Machine-learning estimates for real and hypothetical materials:

When Ho2CuO4 (I4/mmm) (at 300 K) is calculated with ML-DFT (r2SCAN), the median group velocity of heat-carrying phonons is 3.01 km/s.
When NaInGeO4 (Pnma) (at 300 K) is calculated with ML-DFT (r2SCAN), the median group velocity of heat-carrying phonons is 2.97 km/s.
We ran ML-r2SCAN+rVV10 on Al2SnSe (Imm2) (at 300 K) and found that its median group velocity of heat-carrying phonons is 2.28 km/s.
When BaSrHfZrO6 (P21) (at 300 K) is calculated with ML-DFT (r2SCAN), the median group velocity of heat-carrying phonons is 2.48 km/s.